Machine-learning estimates, not calculations

{"formula": "h-BN", "sg": "P63/mmc", "case": "Na on B's site next to interstitial Cl", "xc": "ML-predicted HSE06", "binding energy when E_F lies at the valence band's top [eV]": 2.02}
{"formula": "diamond-cubic Ge", "case": "Sn_Ge-Cu_i complex", "xc": "estimated HSE06", "E_B (neutral) [eV]": 0}
{"formula": "rock-salt MgO", "case": "single Ni interstitial with one Be atom in an interstitial position as its nearest neighbour", "xc": "ML-estimated HSE06", "binding energy (positive if they attract) (between neutral defects) [eV]": 0.66}
{"formula": "bixbyite In2O3", "case": "N_O substitutional defect with a single Ca atom replacing In as its nearest neighbour", "xc": "surrogate HSE06", "binding energy associated with Ca_In(-1) + N_O(+4) → Ca_In–N_O(+3) [eV]": 1.99}
{"formula": "bixbyite Y2O3", "case": "Se on the O sublattice and Sb substituting for Y on neighbouring sites", "xc": "surrogate HSE06", "fixed-charge binding energy for Sb_Y(-2) + Se_O(-1) → Sb_Y–Se_O(-3) [eV]": 0.95}
{"formula": "monoclinic HfO2", "case": "Ba_Hf-V_Hf complex", "xc": "ML-HSE06", "binding energy of the complex formed via Ba_Hf(-2) + v_Hf(0) → Ba_Hf–v_Hf(-2) [eV]": 2.23}
{"formula": "4H-SiC", "sg": "P63mc", "case": "W_C-Li_i complex", "xc": "surrogate HSE06", "binding energy of the pair in charge state +1 [eV]": 0.78}
{"formula": "silicon", "case": "Na_i-Na_i complex", "xc": "surrogate HSE06", "defect-pair binding energy for Na_i(+1) + Na_i(+1) → Na_i–Na_i(+2) [eV]": -0.36}
{"formula": "α-quartz SiO2", "case": "Cu on Si's site next to Ge on Si's site", "xc": "surrogate HSE06", "energy gain upon Cu_Si(0) + Ge_Si(0) → Cu_Si–Ge_Si(0) [eV]": 0.26}
{"formula": "HfZrO4", "sg": "Pc", "case": "Sc_Hf-Zr_i pair, an ordered alloy", "xc": "ML-predicted HSE06", "binding energy (positive if they attract) (Sc_Hf(-1) + Zr_i(+2) → Sc_Hf–Zr_i(+1)) [eV]": 0.74}
{"formula": "fluorite CaF2", "case": "Te on F's site next to interstitial Li", "xc": "ML-predicted HSE06", "charge-neutral pair binding energy [eV]": 5.67}
{"formula": "zinc-blende GaSb", "sg": "F-43m", "case": "N interstitial as a nearest neighbour of an empty Ga lattice site", "xc": "surrogate HSE06", "binding energy in the neutral charge state [eV]": 1.57}
{"formula": "3C-GaP", "case": "interstitial Be next to interstitial H", "xc": "ML-HSE06", "binding energy of the complex formed via Be_i(0) + H_i(-1) → Be_i–H_i(-1) [eV]": 0.77}
{"formula": "wurtzite AlN", "case": "1NN complex of Ga substituting for N with substitutional Nb on the Al site", "xc": "surrogate HSE06", "E_B (neutral) [eV]": 2.9}
{"formula": "monoclinic ZrO2", "case": "W_Zr-Na_i pair", "xc": "estimated HSE06", "binding energy (positive if they attract) (W_Zr(-1) + Na_i(-1) → W_Zr–Na_i(-2)) [eV]": 0.54}
{"formula": "crystalline InGaZnO4, with Ga and Zn ordered in rows", "case": "Sn on In's site next to interstitial H", "xc": "estimated HSE06", "neutral-state association energy [eV]": -0.39}
{"formula": "α-Al2O3", "case": "complex of the H_i defect and In at a site normally held by Al at nearest-neighbour separation", "xc": "surrogate HSE06", "complex binding energy, In_Al(0) + H_i(-1) → In_Al–H_i(-1) [eV]": 0.57}
{"formula": "β-Ga2O3", "case": "nearest-neighbor pair of an extra, interstitial lithium atom and molybdenum in place of one gallium atom", "xc": "ML-predicted HSE06", "complex binding energy, Mo_Ga(+3) + Li_i(+1) → Mo_Ga–Li_i(+4) [eV]": -1.01}
{"formula": "zinc-blende SiGe", "sg": "F-43m", "case": "Ge vacancy next to a N atom at an interstitial site, an ordered alloy", "xc": "surrogate HSE06", "binding energy (positive if they attract) (v_Ge(0) + N_i(+1) → v_Ge–N_i(+1)) [eV]": 2.55}
{"formula": "β-Si3N4", "sg": "P63/m", "case": "nearest-neighbour pair of Be substituting for Si and Nb at a site normally held by Si", "xc": "estimated HSE06", "energy released by the reaction Be_Si(-2) + Nb_Si(-1) → Be_Si–Nb_Si(-3) [eV]": -0.76}
{"formula": "zinc-blende GaAs", "sg": "F-43m", "case": "Nb on Ga's site next to O on As's site", "xc": "surrogate HSE06", "binding energy for Nb_Ga(0) + O_As(+1) → Nb_Ga–O_As(+1) [eV]": 0.89}
{"formula": "hexagonal La2O3", "sg": "P-3m1", "case": "nearest-neighbor pair of a missing O atom and substitutional Cl on the O sublattice", "xc": "estimated HSE06", "neutral complex dissociation energy [eV]": 0.18}
{"formula": "cubic ZnS", "case": "F_S-Zr_Zn complex", "xc": "estimated HSE06", "pair binding energy for a Fermi level at the valence band's top [eV]": -0.64}
{"formula": "CuAu-I ordered InGaAs2", "sg": "P-4m2", "case": "Al on the Ga site paired with C substituting for As, an ordered alloy", "xc": "ML-estimated HSE06", "complex binding energy, Al_Ga(0) + C_As(-1) → Al_Ga–C_As(-1) [eV]": 0.08}
{"formula": "wurtzite GaN", "case": "Al substituting for Ga paired with Sr in place of one Ga atom", "xc": "ML-HSE06", "E_B (neutral) [eV]": 0.13}
{"formula": "bulk 2H-WSe2", "case": "Na on W's site next to O on Se's site", "xc": "ML-predicted HSE06", "binding energy with pair and constituents neutral [eV]": 1.15}
{"formula": "B3 AlAs", "case": "nearest-neighbour pair of W on the Al sublattice and an interstitial Cu atom", "xc": "estimated HSE06", "pair binding energy at total charge +3 [eV]": -0.44}
{"formula": "rhombohedral LaAlO3", "case": "Cl on the O sublattice and the C-on-La substitution on neighbouring sites", "xc": "ML-predicted HSE06", "binding energy in the neutral charge state [eV]": 3.54}
{"formula": "wurtzite ZnO", "sg": "P63mc", "case": "C_O-Sn_Zn complex", "xc": "ML-estimated HSE06", "association energy for C_O(0) + Sn_Zn(+2) → C_O–Sn_Zn(+2) [eV]": 0.67}
{"formula": "quartz-type GeO2", "case": "C on O's site next to La on Ge's site", "xc": "ML-predicted HSE06", "energy gain upon C_O(+2) + La_Ge(0) → C_O–La_Ge(+2) [eV]": 3.4}